| Compound | Symmetry | System | Functional | Remark | Transition level above valence band (0/-1) [eV] |
|---|---|---|---|---|---|
| magnesium orthovanadate (Mg3V2O8) | R-3m | Si_V defect | ML-r²SCAN with HSE06 band edges | further charges may be stable | 1.50 |
| CsSb(PO4)2 | P-3 | Si on Sb's site | ML-HSE06 | further charges may be stable | 1.15 |
| SrAl2O4 | P21/c | Al on Sr's site | ML-HSE06 | further charges may be stable | 5.18 |
| magnesium arsenide (Mg3As2) | Ia-3 | Cu_Mg defect | ML-HSE06 | further charges may be stable | 0.57 |